# Neural-network predictions (not first-principles results)

Within ML-r2SCAN+rVV10, the ZrC(001)–Na(110) interface (remark: this method failed a lab check) is found to have a reversible work per unit area to separate the interface into two free surfaces of 0.9 J/m^2.